Estimates for ideal, clean interfaces

According to ML-estimated r2SCAN+rVV10, Pm-3m K3AuO (100) with a Pm-3m ZrRu (100) overlayer (remark: this method failed a lab check: work of separation) has a work of separation of 1.13 J/m².

According to ML-estimated r2SCAN+rVV10, Fm-3m NaF (100) with a Fm-3m CoSi2 (111) overlayer (remark: this method failed a lab check: work of separation) has a work of separation of 0.49 J/m².

At the ML-estimated r2SCAN+rVV10 level, P6_3/mmc V2GaC (0001) with a P6_3/mmc C (0001) overlayer shows a work of separation of 2.21 J/m².

At the ML-estimated r2SCAN+rVV10 level, Fm-3m Ca (100) with a Fddd TiSi2 (111) overlayer shows a work of separation of 1.99 J/m².

At the ML-estimated r2SCAN+rVV10 level, I4/mmm WSi2(110) on Im-3m W(110) shows a work of separation of 5.26 J/m².

According to ML-estimated r2SCAN+rVV10, R-3m Bi (01-15) with a R-3m Pt2Te3 (0001) overlayer has a work of separation of 0.34 J/m².

At the ML-estimated r2SCAN+rVV10 level, I4/m Ti5Se4(100) on Fm-3m HfO2(110) (remark: this method failed a lab check: work of separation) shows a work of separation of 1.14 J/m².

According to ML-estimated r2SCAN+rVV10, Cmc21 MoP2(021) on P63/mmc V2GaC(0001) has a work of separation of 3.87 J/m².

According to ML-estimated r2SCAN+rVV10, Immm V3B4(001) on P-6m2 MoP(0001) has a work of separation of 5.38 J/m².

At the ML-estimated r2SCAN+rVV10 level, F-43m BeSe (110) with a P4/mbm Hf3Ge2 (100) overlayer (remark: this method failed a lab check: work of separation) shows a work of separation of 1.24 J/m².

At the ML-estimated r2SCAN+rVV10 level, Pnma PtGe (001) with a Cmcm ZrSi (010) overlayer shows a work of separation of 2.22 J/m².

At the ML-estimated r2SCAN+rVV10 level, P6_3/mmc Mg (0001) with a R-3m SrSn2As2 (0001) overlayer shows a work of separation of 0.65 J/m².